Q: What does ML-r2SCAN+rVV10 give for the ScAlO<sub>3</sub>(001) (Pnma)/BaCu<sub>2</sub>Se<sub>2</sub>(100) (Pnma) interface (remark: this method failed a lab check)?
A: The work of separation (WoS) is 1.05 J/m2.

Q: What does ML-HSE06 on a learned potential's paths give for interstitial Na diffusion in NaMgAs (F-43m, cubic) (ion charge: 2, path: the easiest)?
A: The migration barrier is 0.48 eV.

Q: What does ML-r2SCAN+rVV10 give for amorphous Zn<sub>55</sub>Sn<sub>17</sub>As<sub>28</sub> alloy (at.%) (remark: a learned potential made the glass)?
A: The per-atom formation energy is 0.03 eV atom⁻¹.

Q: What does ML-r2SCAN+rVV10 give for weberite Ca<sub>2</sub>Sb<sub>2</sub>O<sub>7</sub>?
A: The predicted band gap is 2.76 eV.

Task: estimate the ML-r2SCAN with HSE06's shift result for amorphous Sb10P90 (remark: a learned potential made the glass; this method failed a lab check).
Answer: predicted Tauc-plot optical bandgap 1.21 eV

Q: What does ML-r2SCAN give for SrYMg<sub>2</sub>Ga<sub>2</sub>Pd<sub>2</sub> (Pm, monoclinic)?
A: The Drude plasma energy ħΩ_p is 3.84 eV.

Q: What does ML-r2SCAN give for K<sub>5</sub>Rb<sub>2</sub>Li<sub>3</sub>Se<sub>5</sub>(10-2) (P2<sub>1</sub>, monoclinic)?
A: The valence band maximum below the vacuum level is 3.13 eV.

Task: estimate the ML-r2SCAN+rVV10 result for AsPF<sub>13</sub> (C2/m, monoclinic).
Answer: enthalpy of formation -2.26 eV atom⁻¹

Q: What does ML-r2SCAN+rVV10 give for Cr<sub>2</sub>NbTe<sub>4</sub>(20-1) (C2/m, monoclinic)?
A: The work function φ is 4.63 eV.

Task: estimate the ML-r2SCAN result for amorphous Si56Ta28Al16 oxide (remark: a learned potential made the glass).
Answer: predicted electronic band gap taking tail states into account 3.81 eV

Q: What does ML-r2SCAN+rVV10 with HSE06 band edges give for KBr(100) (Fm-3m) deposited on GeO<sub>2</sub>(100) (P4<sub>2</sub>/mnm), coincidence cell 2?
A: The VBM of KBr relative to GeO<sub>2</sub> is 2.13 eV.

Task: estimate the ML-PBE0 result for LaGdSc2O6 (Pmc21).
Answer: enthalpy of formation -3.67 eV atom⁻¹